Estimated by a model fitted to DFT

Crystal & Theory & Remark & Result \\
\hline
Ce(001) on a N-ended Ta$_2$N(−12−11) substrate & ML-estimated r2SCAN+rVV10 & this method has passed no lab check, and failed one on pairs that react & interface separation energy 2.98 J m⁻² \\
cubic Ta(110) on orthorhombic NiGe(011) & ML-estimated r2SCAN+rVV10 & - & work of separation per unit area 3.7 J m⁻² \\
Pm-3m HoHg(100) on Fm-3m SrSe(100) & ML-estimated r2SCAN+rVV10 & this method failed a lab check: work of separation & work of separation per unit area 1 J m⁻² \\
Fm-3m Cu(110) on R-3c Ga2O3(01-12) & ML-estimated r2SCAN+rVV10 & this method failed a lab check: work of separation & work of separation per unit area 1.45 J m⁻² \\
tetragonal BaTiO$_3$(100) on orthorhombic CoAsS(010) & ML-estimated r2SCAN+rVV10 & - & work of separation per unit area 0.75 J m⁻² \\
cubic CaO(100) on tetragonal MgTa$_2$O$_6$(100) & ML-estimated r2SCAN+rVV10 & - & work of separation per unit area 0.58 J m⁻² \\
hexagonal YGa$_2$(10-11) on hexagonal NbN(10-11) & ML-estimated r2SCAN+rVV10 & - & work of separation per unit area 3.12 J m⁻² \\
orthorhombic Ni$_2$Si(101) on cubic Pt(100) & ML-estimated r2SCAN+rVV10 & - & work of separation per unit area 4.53 J m⁻² \\